Task: estimate the ML-r2SCAN with hybrid band edges result for the Si/amorphous YO$_{2}$ interface (remark: a learned potential made the glass; this method failed a lab check).
Answer: electron injection barrier 1.6 eV

Task: estimate the ML-r2SCAN+U result for CuFeMo$_{2}$O$_{8}$ in C2/c, monoclinic.
Answer: m$_{e}$* 4 mₑ